Machine-learning estimates for materials that may not exist.

Calculations on the (1 0 0) surface plane of TlIn₃S₅ (C2/m) (from the bulk band edges) with ML-DFT-r2SCAN yield an IP of 6.40 eV. With ML-DFT-r2SCAN, we obtain for the (111) surface of La4CuAl3O12 (Im-3m) (from the bulk band edges) an IP of 5.99 eV. Calculations on the (3 1 1̄) surface plane of Rb₃YNp₂Te₆ (C2/m) (from the bulk band edges) with ML-DFT-r2SCAN yield an IP of 3.97 eV. With ML-r2SCAN+rVV10, we obtain for the (0 1 0) surface plane of HgMg₂Se₃ (Cmc2₁) (from the bulk band edges) an IP of 6.38 eV. Calculations on the (1 0 0) surface plane of MnSnO₄ (Cmmm) (from the bulk band edges) with ML-DFT-HSE06 yield an IP of 8.61 eV. With ML-DFT-HSE06, we obtain for the (2 1̄ 0) surface plane of Mg₇ZnCd₃As₁₀ (P1) (from the bulk band edges) an IP of 5.01 eV. Calculations on the (0 0 1) surface plane of NaCrFeF₇ (P2₁/c) (from the bulk band edges) with ML-DFT-HSE06 yield an IP of 9.06 eV. Calculations on the (110) surface of HfTeS (Pnma) (from the bulk band edges) with ML-DFT-r2SCAN yield an IP of 5.39 eV. With ML-DFT-HSE06, we obtain for the (0 1 0) surface plane of MnSiO₄ (Cmmm) (from the bulk band edges) an IP of 8.99 eV. With ML-DFT-r2SCAN, we obtain for the (0 0 1) surface plane of Sb₂Ge₂O₇ (C2/m) (from the bulk band edges) an IP of 5.17 eV. With ML-DFT-r2SCAN, we obtain for the (100) surface of BiScO3 (Pnma) (from the bulk band edges) an IP of 5.87 eV. Calculations on the (120) surface of Sc4InGaN6 (Pmm2) (from the bulk band edges) with ML-DFT-HSE06 yield an IP of 4.37 eV. With ML-DFT-HSE06, we obtain for the (1̄ 1 2) surface plane of C₁₃H₉N₃O₆S₄ (P1̄) (from the bulk band edges) an IP of 5.99 eV. Calculations on the (100) surface of Ag3CuSe2 (I4132) (from the bulk band edges) with ML-r2SCAN+rVV10 yield an IP of 5.15 eV. Calculations on the (101̄4) surface plane of TlYSe₂ (R3̄m) (from the bulk band edges) with ML-DFT-HSE06 yield an IP of 4.30 eV. With ML-DFT-r2SCAN, we obtain for the (130) surface of RaTe2O6 (Cmcm) (from the bulk band edges) an IP of 6.05 eV.